All results below come from a machine-learned surrogate that estimates what the named method would give; none is a calculation or measurement. Some random noise has been added.

Entry for germanium at a site normally held by Si at the Si(111) face beneath a layer of Ti3Pt5 (remark: an idealized interface): estimated r²SCAN interfacial segregation energy (energy at the preferred interface site, taking the semiconductor interior as zero) = 0.2 eV.
Next is a Mo-on-Si substitution neighboring an Ag-on-N substitution in orthorhombic Si₂N₂O (Cmc2₁, orthorhombic), where estimated HSE puts the binding energy (> 0 is attractive) for neutral pair from neutral constituents at about 2.61 eV.
Question: For substitutional phosphorus where ZrSi meets Ge(110) (remark: an idealized interface), what is the dopant segregation energy (best interface site relative to the semiconductor interior, negative if the interface is preferred) in estimated r²SCAN? Answer: about -2.0 eV.
Within estimated HSE, the binding energy (positive if they attract) (between neutral defects) for a complex of a vacancy on the oxygen sublattice and a fluorine interstitial in wurtzite beryllia (P63mc, no. 186) comes to 12.1 eV.
